Machine-learning estimates, not calculations

Task: estimate the estimated r²SCAN+rVV10 result for tetragonal Sr₃Ti₂O₇ (001) on cubic ZnSe (110).
Answer: work of separation 0.67 J m⁻²

Task: estimate the estimated r²SCAN+rVV10 result for I4/mcm Mo5Si3(101) on F-43m ScNiSb(110) (remark: this method failed a lab check: work of separation).
Answer: work of separation 2.64 J m⁻²

Q: What does estimated r²SCAN+rVV10 give for Sc(0001) on SrVO3(110) (cubic perovskite structure) (remark: this method has passed no lab check, and failed one on pairs that react)?
A: The work of separation is 3.38 J m⁻².

Task: estimate the estimated r²SCAN+rVV10 result for Fm-3m Cu(110) on I4/mmm Gd2BiO2(001).
Answer: work of separation 2.35 J m⁻²

Q: What does estimated r²SCAN+rVV10 give for Pt(001) on NiSi(111) (MnP structure) (remark: this method has passed no lab check, and failed one on pairs that react)?
A: The work of separation is 4.38 J m⁻².

Task: estimate the estimated r²SCAN+rVV10 result for cubic RuAl (110) on cubic LaS (100).
Answer: work of separation 2.29 J m⁻²

Q: What does estimated r²SCAN+rVV10 give for rhombohedral Bi (011̄2) on tetragonal MoSi₂ (101)?
A: The work of separation is 1.52 J m⁻².

Task: estimate the estimated r²SCAN+rVV10 result for rhombohedral CdCl₂ (0001) on B1 NaI (100).
Answer: work of separation 0.16 J m⁻²

Q: What does estimated r²SCAN+rVV10 give for cubic CoAl (110) on orthorhombic perovskite NdRhO₃ (001) (remark: this method failed a lab check: work of separation)?
A: The work of separation is 3 J m⁻².

Q: What does estimated r²SCAN+rVV10 give for the C-terminated W₂C (110)/Rh (111) interface (remark: this method has passed no lab check, and failed one on pairs that react)?
A: The work of separation is 4.03 J m⁻².

Q: What does estimated r²SCAN+rVV10 give for Pnma Cr3C(011) on P63/mmc Ru(10-11)?
A: The work of separation is 5.8 J m⁻².

Task: estimate the estimated r²SCAN+rVV10 result for Pmc21 AlInN2(010) [wurtzite (10-10)] on Fm-3m BaO(100).
Answer: work of separation 1.11 J m⁻²

Q: What does estimated r²SCAN+rVV10 give for α-Th (100) on tetragonal ZnF₂ (110) (remark: this method failed a lab check: work of separation)?
A: The work of separation is 2.34 J m⁻².

Task: estimate the estimated r²SCAN+rVV10 result for I4/mmm TiAl3(112) on Pnma TlAgTe(100) (remark: this method failed a lab check: work of separation).
Answer: work of separation 1.05 J m⁻²

Task: estimate the estimated r²SCAN+rVV10 result for body-centered cubic Nb (110) on orthorhombic Pd₇Se₄ (010).
Answer: work of separation 3.77 J m⁻²

Q: What does estimated r²SCAN+rVV10 give for Pm-3m ScRh3(110) on Im-3m K(110)?
A: The work of separation is 1.28 J m⁻².

Q: What does estimated r²SCAN+rVV10 give for rhombohedral Bi (011̄2) on α-Ta (110)?
A: The work of separation is 2.61 J m⁻².

Q: What does estimated r²SCAN+rVV10 give for hexagonal Ti₂GaC (0001) on orthorhombic YAlO₃ (100) (remark: this method failed a lab check: work of separation)?
A: The work of separation is 2.72 J m⁻².

Task: estimate the estimated r²SCAN+rVV10 result for cubic Pd₃Sn (110) on orthorhombic PtSi (011).
Answer: work of separation 3.07 J m⁻²

Q: What does estimated r²SCAN+rVV10 give for tetragonal CuGaSe₂ (110) on tetragonal BaHI (001)?
A: The work of separation is 0.18 J m⁻².

Task: estimate the estimated r²SCAN+rVV10 result for face-centered cubic Pb (110) on palmierite-type Ba₃P₂O₈ (0001) (remark: this method failed a lab check: work of separation).
Answer: work of separation 0.37 J m⁻²

Q: What does estimated r²SCAN+rVV10 give for Fm-3m TiC(100) on C2/m TiO(20-1)?
A: The work of separation is 4.04 J m⁻².

Task: estimate the estimated r²SCAN+rVV10 result for tetragonal TaMoN (001) on cubic LiI (110) (remark: this method failed a lab check: work of separation).
Answer: work of separation 0.44 J m⁻²

Q: What does estimated r²SCAN+rVV10 give for F-43m Li2AgSb(110) on P3221 CaIr2P2(10-10)?
A: The work of separation is 1.46 J m⁻².

Q: What does estimated r²SCAN+rVV10 give for the tetragonal zirconia-structured HfO₂ (101)/La (001) interface (remark: this method failed a lab check: a work of adhesion's change between two substrates)?
A: The work of separation is 1.4 J m⁻².

Task: estimate the estimated r²SCAN+rVV10 result for the RhSi (001)/TiAl (101) interface (remark: this method has passed no lab check, and failed one on pairs that react).
Answer: work of separation 3.53 J m⁻²

Task: estimate the estimated r²SCAN+rVV10 result for Pm-3m YMg(110) on F-43m BAs(110) (remark: this method failed a lab check: work of separation).
Answer: work of separation 2.49 J m⁻²

Q: What does estimated r²SCAN+rVV10 give for TaN (101̄0) (P6̄m2) on tetragonal CoSn₂ (110)?
A: The work of separation is 0.79 J m⁻².

Q: What does estimated r²SCAN+rVV10 give for tetragonal TiAl₃ (101) on rhombohedral Al₂O₃ (011̄2) (remark: this method failed a lab check: work of separation)?
A: The work of separation is 1.63 J m⁻².

Task: estimate the estimated r²SCAN+rVV10 result for cubic CsPbBr₃ (100) on cubic ZnTe (110).
Answer: work of separation 0.37 J m⁻²

Q: What does estimated r²SCAN+rVV10 give for defect chalcopyrite ZnIn₂Te₄ (100) on cubic GaSb (100)?
A: The work of separation is 1.06 J m⁻².

Task: estimate the estimated r²SCAN+rVV10 result for cubic perovskite RbCaF₃ (110) on rhombohedral RbHoO₂ (0001).
Answer: work of separation 0.2 J m⁻²